Machine-learning estimates, not calculations

{"formula": "hexagonal NbB2(0001)/cubic TiIr3(100)", "xc": "surrogate r2SCAN+rVV10", "ideal work of separation [J/m²]": 6.79}